N migration by the vacancy mechanism in Ti7VN8 [Fm-3m] (path: the easiest) was studied in ML-r2SCAN on a learned potential's paths, where its Em equals 3.63 eV.
Within ML-r2SCAN on a learned potential's paths, Ag_i migration in monoclinic AgTa3O8 (silver tantalum oxide) [C2/c] (ion charge: 1, path: the easiest) is found to have an Em of 0.66 eV.
O migration by the vacancy mechanism in AlCoSi3O9 [P-1] (charge: -2, path: the easiest) was studied in ML-r2SCAN on a learned potential's paths, where its Em equals 1.35 eV.
Within ML-HSE06 on a learned potential's paths, V_Mg migration in triclinic ordered Mg0.5Hg0.5Te0.5Se0.5 [P-1] (ion charge: 2, path: the easiest) is found to have an Em of 0.74 eV.